# Neural-network predictions for known or invented materials

We ran ML-PBEsol on tetragonal Ca₅Nb₇Ga₃O₂₇ (I4₁/a) and found that its shear elastic modulus is 60 GPa.
We ran ML-r²SCAN on tetragonal Hf₂Zr₂Sc₃N₇ (P4/nmm) and found that its shear elastic modulus is 173 GPa.
We ran ML-r2SCAN+rVV10 on the (001) surface of ZnIn2S4 (I-4) and found that its specific surface energy is 0.8 J m⁻².
We ran ML-r²SCAN on amorphous Ti–Ca–W–Si alloy (48 at.% Ti, 32 at.% Ca, 6 at.% W and 14 at.% Si) (remark: a learned potential made the glass) and found that its mass density (ρ) is 3.4 g/cm^3.
We ran ML-r²SCAN on Rb2Ba3Ra3MnTe2O12 (P31c) and found that its ε_inf is 3.7.
We ran ML-r2SCAN+rVV10 on P63mc GaN(11-20) on P212121 BaGeO3(001) (remark: this method failed a lab check) and found that its interfacial work of separation is 1.2 J m⁻².
When ScNb2AgO7 (P-6m2) is calculated with ML-r²SCAN, the effective hole mass is 5 mₑ.
We ran ML-HSE06 on monoclinic ZnSnGe₂O₆ (C2/c) and found that its predicted band gap is 3.4 eV.
When Ni2Cu3Ga (Cmcm) is calculated with ML-r²SCAN, the shear elastic modulus is 61 GPa.
We ran ML-r2SCAN+rVV10 with HSE06 band edges on orthorhombic La₃TaO₇(100)/anosovite-type Ta₃N₅(110) and found that its VBM of La₃TaO₇ relative to Ta₃N₅ is -1.3 eV.
We ran ML-r2SCAN+rVV10 on tetragonal Tl₆SCl₄ (P4/mnc) (temperature: 300 K) and found that its isotopically pure lattice thermal conductivity is 0.5 W/m·K.
When orthorhombic Sr₁₀CaBi₅As₉Pd (Cmc2₁) is calculated with ML-r2SCAN and r2SCAN+rVV10, the static dielectric constant κ is 21.
When orthorhombic Ag₂SnSeS₂ (Cmc2₁) is calculated with ML-TASK, the predicted band gap is 1.0 eV.
When the (100) face of orthorhombic Zr₃Sn₄ (Fdd2) is calculated with ML-r²SCAN, the specific surface energy is 1.1 J m⁻².
When amorphous SiO2/HfO2 with an oxide layer of 75% Ta and 25% Ce is calculated with ML-r²SCAN (remark: a learned potential made the glass; this method failed a lab check; the HfO2 is largely crystalline), the change in threshold voltage is -0.38 V.
We ran ML-G0W0 with spin-orbit coupling on rhombohedral Mg₄SSe₃ (R3m) and found that its predicted band gap is 4.5 eV.
We ran ML-r²SCAN on LaZrZn7Co5Si2 (P-1) and found that its bulk modulus K is 118 GPa.
When orthorhombic CuCdAlTe₃ (C222₁) is calculated with ML-r2SCAN+rVV10, the CBM effective mass is 0.13 mₑ.
We ran ML-r2SCAN+rVV10 on monolayer WSi2N4 on Fe(110) and found that its work of separation without relaxation is 0.4 J m⁻².
We ran ML-r2SCAN+U on a neutral O vacancy in LiCuFeAlO4 (P3m1) (O-rich) and found that its E_f is 4.6 eV.
When monoclinic Lu₂TaNbO₈ (C2) is calculated with ML-r2SCAN, quasi-harmonic to first order, the mean linear thermal expansion coefficient at room temperature from r2SCAN is 10 ppm/K.
We ran ML-r2SCAN with HSE06 band edges on a missing Zn atom in tetragonal Be₂ZnGeS₄ (I4̄2m) (in the growth limit that most favours this defect) (remark: further charges may be stable) and found that its formation energy with the Fermi level at midgap is 0.1 eV.
When a dilute Ru solute in W (Im-3m) is calculated with ML-r²SCAN, the dissolution energy from the elemental solute is 0.9 eV.
When a Li dopant on a Ge site in rhombohedral germanium(II) telluride (GeTe) (R3m) is calculated with ML-r2SCAN+rVV10 with HSE06 band edges (remark: further charges may be stable), the acceptor ionization energy (0/-) is 0.0 eV.
We ran ML-r2SCAN+rVV10 on the (110) face of tetragonal lithium selenoindate (LiInSe₂) (I4̄2d) and found that its specific surface energy is 0.6 J m⁻².
We ran ML-r2SCAN+U and HSE06 on monoclinic TiCoCu₃O₇ (Cm) and found that its ε_inf is 7.1.
We ran ML-r2SCAN+rVV10 on the (101) surface of Si10H4O4Pb (P-1) (from the bulk band edges) and found that its valence band maximum below the vacuum level is 5.2 eV.
We ran ML-r²SCAN on the ScIr/GaN(101̄0) interface and found that its interfacial energy γ is 0.5 J m⁻².
When the (100) face of orthorhombic ferric antimonate (FeSbO₄) (Pmc2₁) is calculated with ML-r²SCAN, the specific surface energy is 1.1 J m⁻².
We ran ML-r2SCAN with HSE06 band edges on Mg on Al's site in AlMg2NbN4 (Pmn21) (in the growth that favours it most) (remark: further charges may be stable) and found that its formation energy with the Fermi level at midgap is 0.6 eV.
We ran ML-r²SCAN on a crystalline AlW electrode on a-ZrO₂, with 4.5 interfacial O atoms per nm² (remark: a learned potential made the glass) and found that its ideal work of separation with unrelaxed surfaces is 3.5 J m⁻².
When TbBeGeH (P4/nmm) is calculated with ML-r2SCAN, from the Fermi surface, the mean plasma energy ħω_p is 1.8 eV.